1. C9H10N2S (P-1), substitutional Pr impurity at the C site, growth conditions most conducive to defect formation: ML-r2SCAN+rVV10 with HSE06 band edges (remark: further charges may be stable) defect formation energy at mid-gap 4.5 eV
2. Ru2AgZn9 (P4/mmm): ML-r²SCAN modulus of rigidity (G) 50 GPa
3. monoclinic ThSc8Y7Se24 (Pm, monoclinic), neutral selenium vacancy (V_Se), Se-rich: ML-r²SCAN ΔEf 4.0 eV
4. amorphous Mg0.6Y0.4O1.03N0.11 on Ge: ML-r2SCAN with hybrid band edges (remark: a learned potential made the glass; this method failed a lab check) conduction-band edge of Mg0.6Y0.4O1.03N0.11 above that of Ge 2.1 eV